{"compound": "Na2CaOsN4", "space_group": "I-42m", "system": "(211) surface", "method": "ML-r2SCAN meta-GGA", "γ_surf [J m-2]": 0.8}
{"compound": "NiAu2As2", "space_group": "P2/m", "system": "(010) surface", "method": "ML-r2SCAN+rVV10", "γ_surf [J m-2]": 0.8}